Estimates for ideal, clean interfaces

ML-r2SCAN+rVV10 gives Pnma MoGe2(100) on P6/mmm AlB2(10-11) a work of interfacial separation of 2.02 J/m^2. ML-r2SCAN+rVV10 gives I4/mmm indium(110) on top of Pa$\bar{3}$ magnesium ditelluride (100) (remark: this method failed a lab check: work of separation) a work of interfacial separation of 0.56 J/m^2. ML-r2SCAN+rVV10 predicts that Fd$\bar{3}$m YNi$_{2}$(100) on top of Im$\bar{3}$m iron(100) has a work of interfacial separation of 3.43 J/m^2. ML-r2SCAN+rVV10 predicts that Pnma BaBr2(001) on R-3c GaF3(0001) has a work of interfacial separation of 0.89 J/m^2. ML-r2SCAN+rVV10 gives I4/mcm pentatantalum trisilicide (110) on top of R$\bar{3}$m RbLaO$_{2}$(0001) (remark: this method failed a lab check: work of separation) a work of interfacial separation of 0.52 J/m^2. ML-r2SCAN+rVV10 gives the interface between calcium(001) and Ti-terminated Ti$_{2}$AlC(0001) (211 MAX structure) (remark: this method has passed no lab check, and failed one on pairs that react) a work of separation (WoS) of 2.06 J/m^2. ML-r2SCAN+rVV10 predicts that F-43m ErNiSb(110) on I-42d CuInTe2(110) has a work of interfacial separation of 1.58 J/m^2. ML-r2SCAN+rVV10 predicts that Pm$\bar{3}$m HfRu(111) on top of P6$_{3}$/mmc Al$_{5}$C$_{3}$N(0001) (remark: this method failed a lab check: work of separation) has a work of interfacial separation of 2.45 J/m^2. ML-r2SCAN+rVV10 predicts that Al(111) on C-ended WC(0001) (tungsten carbide structure) (remark: this method has passed no lab check, and failed one on pairs that react) has a work of separation (WoS) of 5.65 J/m^2. ML-r2SCAN+rVV10 gives P63/mmc AlTi4N3(0001) on Fm-3m HfO2(111) (remark: this method failed a lab check: work of separation) a work of interfacial separation of 2.25 J/m^2. ML-r2SCAN+rVV10 predicts that P6$_{3}$/mmc rhodium monotelluride (10$\bar{1}$0) on top of P2$_{1}$/c TlAsS$_{2}$(001) (remark: this method failed a lab check: work of separation) has a work of interfacial separation of 0.34 J/m^2. ML-r2SCAN+rVV10 gives Pt3Sn(111) on WO2(100) (tugarinovite structure) (remark: this method has passed no lab check, and failed one on pairs that react) a work of separation (WoS) of 1.9 J/m^2. ML-r2SCAN+rVV10 predicts that Fddd titanium disilicide (010) on top of P$\bar{3}$m1 Ge$_{2}$As$_{2}$Te$_{5}$(0001) (remark: this method failed a lab check: work of separation) has a work of interfacial separation of 0.98 J/m^2. ML-r2SCAN+rVV10 predicts that Pmc2$_{1}$ ScAlN$_{2}$(100) [wurtzite (11-20)] on top of I4$_{1}$/amd scandium vanadate (110) has a work of interfacial separation of 1.44 J/m^2. ML-r2SCAN+rVV10 predicts that P6$_{3}$/mmc osmium(0001) on top of I$\bar{4}$2d zinc germanium phosphide (100) (remark: this method failed a lab check: work of separation) has a work of interfacial separation of 2.83 J/m^2. ML-r2SCAN+rVV10 predicts that P63/mmc Cd(10-10) on P63/mmc Pt2B(10-10) has a work of interfacial separation of 2.36 J/m^2. ML-r2SCAN+rVV10 predicts that Im$\bar{3}$m tungsten(110) on top of I4$_{1}$/amd Zr$_{9}$S$_{2}$(101) has a work of interfacial separation of 4.17 J/m^2. ML-r2SCAN+rVV10 predicts that P6$_{3}$/mmc titanium monoselenide (10$\bar{1}$0) on top of Pm$\bar{3}$m ScPt(111) has a work of interfacial separation of 1.82 J/m^2. ML-r2SCAN+rVV10 predicts that Fm$\bar{3}$m copper(111) on top of Pm$\bar{3}$m TbHg(110) has a work of interfacial separation of 2.57 J/m^2. ML-r2SCAN+rVV10 predicts that P2$_{1}$3 rhodium silicide (111) on top of Fd$\bar{3}$m silver molybdate (111) (remark: this method failed a lab check: work of separation) has a work of interfacial separation of 1.45 J/m^2. ML-r2SCAN+rVV10 predicts that Pm$\bar{3}$m PrHg(100) on top of Pnma lanthanum rhodate (001) (remark: this method failed a lab check: work of separation) has a work of interfacial separation of 4.03 J/m^2. ML-r2SCAN+rVV10 gives Fd$\bar{3}$m LaRu$_{2}$(111) on top of P6/mmm ThNi$_{2}$(10$\bar{1}$0) a work of interfacial separation of 3.58 J/m^2. ML-r2SCAN+rVV10 gives I$\bar{4}$ Zr$_{3}$Te(110) on top of P6$_{3}$/mcm Hf$_{5}$Ge$_{3}$(10$\bar{1}$0) a work of interfacial separation of 3.76 J/m^2. ML-r2SCAN+rVV10 gives P4/mmm CuAu(110) on Fm-3m NdSe(100) a work of interfacial separation of 1.76 J/m^2.